Estimates for ideal, clean interfaces

{"formula": "rhombohedral Ba₃Nb₂O₈ (011̄2)/orthorhombic CsO (011)", "xc": "ML-r²SCAN+rVV10", "work of separation [J/m²]": 0.37}
{"formula": "tetragonal Hf₅Te₄ (110)/cubic Cu₃Au (100)", "xc": "ML-r²SCAN+rVV10", "work of separation [J/m²]": 1.84}
{"formula": "orthorhombic YGe (001)/hexagonal HfB₂ (112̄0)", "xc": "ML-r²SCAN+rVV10", "work of separation [J/m²]": 2.76}
{"formula": "CrB-type NiB (111)/hexagonal Nd₂O₃ (011̄1)", "xc": "ML-r²SCAN+rVV10", "remark": "this method failed a lab check: work of separation", "work of separation [J/m²]": 1.55}
{"formula": "L10 NbIr (110)/rhombohedral CaGa₂As₂ (101̄4)", "xc": "ML-r²SCAN+rVV10", "remark": "this method failed a lab check: work of separation", "work of separation [J/m²]": 2.28}
{"formula": "tetragonal CoGa₃ (001)/cubic Sc₃InN (110)", "xc": "ML-r²SCAN+rVV10", "work of separation [J/m²]": 2.79}
{"formula": "tetragonal Pd₄Se (100)/rhombohedral ZnTiO₃ (0001)", "xc": "ML-r²SCAN+rVV10", "remark": "this method failed a lab check: work of separation", "work of separation [J/m²]": 1.42}
{"formula": "cubic TiN (100)/tetragonal RbN₃ (001)", "xc": "ML-r²SCAN+rVV10", "remark": "this method failed a lab check: work of separation", "work of separation [J/m²]": 0.64}
{"formula": "P-6m2 TaN(10-10) on Fd-3m PrMg2(100)", "xc": "ML-r²SCAN+rVV10", "work of separation [J/m²]": 2.38}
{"formula": "P3121 IrGe4(0001) on P6422 TaSi2(0001)", "xc": "ML-r²SCAN+rVV10", "work of separation [J/m²]": 2.97}
{"formula": "delafossite-structured PdCoO₂ (011̄2)/Ca (111) interface", "xc": "ML-r²SCAN+rVV10", "remark": "this method has passed no lab check, and failed one on pairs that react", "work of separation [J/m²]": 2.64}
{"formula": "P63/mmc Nb4AlC3(0001) on I4/mmm In(101)", "xc": "ML-r²SCAN+rVV10", "work of separation [J/m²]": 3.16}
{"formula": "rutile IrO₂ (100)/rhombohedral AgInO₂ (112̄0)", "xc": "ML-r²SCAN+rVV10", "remark": "this method failed a lab check: work of separation", "work of separation [J/m²]": 1.79}
{"formula": "bcc Mo (110)/cubic MgRh₂O₄ (110)", "xc": "ML-r²SCAN+rVV10", "remark": "this method failed a lab check: work of separation", "work of separation [J/m²]": 3.85}
{"formula": "L21 Co₂MnSn (111)/hexagonal Cr₂AlC (0001)", "xc": "ML-r²SCAN+rVV10", "work of separation [J/m²]": 5.19}
{"formula": "tetragonal Sn (101)/tetragonal Hf₃Te₂ (001)", "xc": "ML-r²SCAN+rVV10", "work of separation [J/m²]": 0.42}
{"formula": "orthorhombic K₂PtS₂ (011)/α-GaGeTe (0001)", "xc": "ML-r²SCAN+rVV10", "work of separation [J/m²]": 0.27}
{"formula": "delafossite PtCoO₂ (011̄2)/orthorhombic PdSe₂ (001)", "xc": "ML-r²SCAN+rVV10", "remark": "this method failed a lab check: work of separation", "work of separation [J/m²]": 0.98}
{"formula": "rock-salt InTe (100)/tetragonal MgF₂ (100)", "xc": "ML-r²SCAN+rVV10", "remark": "this method failed a lab check: work of separation", "work of separation [J/m²]": 0.24}
{"formula": "Ti-terminated aluminium diboride-structured TiB₂ (0001)/In (101) interface", "xc": "ML-r²SCAN+rVV10", "remark": "this method has passed no lab check, and failed one on pairs that react", "work of separation [J/m²]": 3.38}
{"formula": "Pnma Ni2Ge(001) on Fm-3m Ag(111)", "xc": "ML-r²SCAN+rVV10", "work of separation [J/m²]": 2.61}
{"formula": "orthorhombic AuSn₄ (001)/hexagonal Hf₃Al₃C₅ (0001)", "xc": "ML-r²SCAN+rVV10", "work of separation [J/m²]": 1.92}
{"formula": "rhombohedral AlF₃ (011̄2)/rhombohedral GaF₃ (101̄4)", "xc": "ML-r²SCAN+rVV10", "work of separation [J/m²]": 1.09}
{"formula": "cubic NaCl (100)/tetragonal Ba₂HfS₄ (001)", "xc": "ML-r²SCAN+rVV10", "work of separation [J/m²]": 0.34}